Estimates, from a fitted model

For each compound: ML-estimated formation enthalpy [eV/atom]; ML-estimated bulk modulus [GPa]; ML-estimated melting point [K]; ML-estimated Debye temperature [kelvin]; ML-estimated thermal conductivity k [W/(m K)]
Cs₃BiF₆: -2.71, 23, 959, 157, 0.55
FePO₃: -2.12, 90, 1253, 490, 3.82
Be2CdBr6: -1.19, 15, 640, 142, 1.22
Cl15K2PdSc3: -1.99, 16, 722, 195, 1.16
Cu7.69Au0.37Pd1.794Sn3.146 (P63/m): -0.19, 120, 1062, 269, 44.3
Al₄F₁₅H₃: -3.30, 37, 680, 517, 6.2
Al6Fe3As4O18: -2.38, 78, 1356, 454, 3.05
SrGeF₆: -3.33, 30, 888, 292, 2.54
CuSeO4: -0.82, 54, 854, 341, 3.10
YbHS₂: -1.46, 53, 1217, 264, 2.60
Sc₃TlCl₁₂: -2.05, 16, 739, 191, 1.21
LaO: -3.13, 130, 2674, 357, 42.8
RbBrF₄: -1.68, 15, 443, 165, 0.71
AsLiTe: -0.53, 26, 817, 202, 1.60
CaO₅Zr₂: -3.71, 150, 2421, 561, 4.06
NdGa₂P₃: -0.86, 80, 1493, 357, 3.14